Q: What does ML-r2SCAN+rVV10 with HSE06 band edges give for the Ge(100)/SrGd2O4(001) interface (remark: 4f levels left out)?
A: The band offset VBM(film) − VBM(substrate) is 3.36 eV.

Task: estimate the ML-r2SCAN+rVV10 result for a neutral N vacancy in C69N4 (space group R3) (N-rich).
Answer: defect formation enthalpy ΔHf 2.78 eV

Task: estimate the ML-r2SCAN+rVV10 result for the Sr–Sc antisite pair in In1 Sc1 Sr2 Te5 (space group P1) (charge: 0).
Answer: swap energy ΔE_swap for two nearby atoms 1.10 eV

Task: estimate the ML-DFT (r2SCAN) result for AlBe deposited on HfO2, interfacial oxygen 7 nm⁻² (remark: a learned potential made the glass).
Answer: unrelaxed work of separation 3.64 J/m^2

Q: What does ML-DFT (r2SCAN) give for amorphous As31Ge46Se23 (remark: a learned potential made the glass)?
A: The static relative permittivity εr is 20.4.

Q: What does ML-r2SCAN+rVV10 give for the (1 1 0) surface of Td-TaIrTe4?
A: The workfunction is 4.79 eV.

Task: estimate the ML-DFT (r2SCAN) result for the (107) surface of Sc5Ti2Ta6S2 (space group I4/mmm).
Answer: workfunction 3.67 eV

Q: What does ML-DFT (r2SCAN) give for Sb3Pt deposited on ZrO2, interfacial oxygen 7 nm⁻² (remark: a learned potential made the glass)?
A: The unrelaxed work of separation is 2.33 J/m^2.

Q: What does ML-r2SCAN with HSE06's shift give for amorphous TiO2-Nb2O5-HfO2-SiO2 (molar ratio 45.5:13.6:26.1:14.8) (remark: a learned potential made the glass; this method failed a lab check)?
A: The estimated optical band gap (Tauc) is 4.23 eV.

Task: estimate the ML-DD-RSH-CAM result for a rhodium-site vacancy in Ga1 Li2 O8 Rh1 Ti2 (space group P212121) (remark: further charges may be stable).
Answer: (-1/0) CTL above the VBM 2.05 eV

Task: estimate the ML-RPBE result for the (1 1 0) surface of Be2 Ir2 Zn1 (space group I4/mmm).
Answer: *CO adsorption energy ΔE from RPBE -1.97 eV

Q: What does ML-DFT (r2SCAN) give for Fe3 W3 Zr1 (space group P-1)?
A: The ωp is 2.24 eV.

Q: What does ML-DFT (PBEsol) give for As1 P1 Sb2 Ti4 (space group P-3m1)?
A: The shear modulus of elasticity is 71 GPa.

Q: What does ML-DFT (r2SCAN) give for Be2 F8 In3 Na1 (space group P-3m1)?
A: The hole mass is 3.10 m₀.

Task: estimate the ML-r2SCAN with HSE06 band edges result for interstitial hydrogen in Ca1 H2 O7 Sb2 (space group C2/c) (under the most favorable growth conditions for the defect) (remark: further charges may be stable).
Answer: defect formation energy E^f for a mid-gap Fermi level -0.13 eV

Task: estimate the ML-DFT (r2SCAN) result for C4 Hf1 Ti5 (space group P42/nnm).
Answer: estimated band-gap energy 0.00 eV